Surrogate-model predictions for materials that may not exist.

- CaTi2B2O8 (P-1), (100) face, from the bulk band edges: ML-hybrid DFT (HSE06) ionization potential (IP) 8.31 eV
- Ti12Bi2RhPb2 (Cmm2): ML-DFT (r2SCAN) ωp 1.62 eV
- rubidium nickel trifluoride (Pm-3m), (210) face, from the bulk band edges: ML-DFT (r2SCAN) ionization potential (IP) 6.40 eV
- Th3Ni (Cmcm), (011) surface: ML-r2SCAN+rVV10 surface energy σ 1.39 J/m²